Machine-learning estimates, not calculations

Task: estimate the estimated HSE06 result for Na on Hf's site next to Na on Hf's site in monoclinic HfO2.
Answer: complex binding energy with E_F at the host's own trapped hole's level 0.26 eV

Task: estimate the ML-HSE06 result for a vacancy on the In site beside Sr on the In site in bixbyite In2O3.
Answer: neutral-state association energy 1.79 eV

Task: estimate the estimated r2SCAN result for vacancy-mediated Be_Ca (V_Ca partner) with charge -2 in CaF2 (fluorite-type).
Answer: migration barrier 1.42 eV

Task: estimate the surrogate r2SCAN result for Nb_Al with a neighbouring V_Al in charge state -1 in Al2O3 (C2/m) (θ-phase).
Answer: migration enthalpy 2.83 eV

Q: What does surrogate HSE06 give for the nearest-neighbour pair of an interstitial Cr atom and one N atom in place of a host C atom in cubic diamond (C) (remark: shallow levels aren't counted)?
A: The depth of the +1/0 level below the CBM is 1.71 eV.

Task: estimate the ML-HSE06 result for the Be_Si-Y_Si pair in 4H-SiC (remark: shallow levels aren't counted).
Answer: transition level above valence band (0/-1) 0.65 eV

Task: estimate the ML-HSE06 result for a Li_i interstitial beside yttrium on the lanthanum site in rhombohedral perovskite LaAlO3.
Answer: association energy for Y_La(0) + Li_i(+1) → Y_La–Li_i(+1) 0.12 eV

Task: estimate the surrogate HSE06 result for the first-neighbour pair formed by Nb at a site normally held by W and Si substituting for W in 2H-WS2 (P63/mmc) (remark: shallow levels aren't counted).
Answer: E(-1/-2) − E_VBM 0.81 eV

Q: What does ML-estimated HSE06 give for a vacancy on the Zn site beside Sn substituting for Zn in cubic ZnSe (remark: shallow levels aren't counted)?
A: The E(+2/+1) − E_VBM is 0.07 eV.

Task: estimate the surrogate HSE06 result for a single Hf atom replacing Zr and the Sn-on-Zr substitution side by side in monoclinic ZrO2 (remark: shallow levels aren't counted).
Answer: 0/-2 thermodynamic level (from VBM) 4.18 eV

Task: estimate the estimated HSE06 result for the Hf_B-Li_i complex in h-BN (P63/mmc).
Answer: binding energy (positive if they attract) (Fermi level at the valence band's top) -0.32 eV

Q: What does ML-estimated HSE06 give for one Si atom in place of a host O atom next to one Ag atom in place of a host Ge atom in quartz-type GeO2?
A: The binding energy of the complex formed via Ag_Ge(-3) + Si_O(0) → Ag_Ge–Si_O(-3) is 1.22 eV.

Q: What does ML-predicted HSE06 give for a single Na atom replacing B with a single Ga atom replacing B as its nearest neighbour in c-BAs?
A: The E_B (neutral) is 0.26 eV.

Q: What does surrogate HSE06 give for the Si_i defect immediately neighbouring an interstitial Cu atom in silicon?
A: The binding energy at E_F = the conduction band's bottom is 1.59 eV.

Q: What does ML-estimated HSE06 give for C at a site normally held by Sn immediately neighbouring Cu substituting for Sn in rutile SnO2 (P42/mnm)?
A: The reaction energy gain for C_Sn(0) + Cu_Sn(-2) → C_Sn–Cu_Sn(-2) is 0.93 eV.

Q: What does ML-estimated HSE06 give for the C_O-Ti_Zn pair in wurtzite ZnO (P63mc) (remark: shallow levels aren't counted)?
A: The location of ε(+4/+2) above the valence band edge is 0 eV.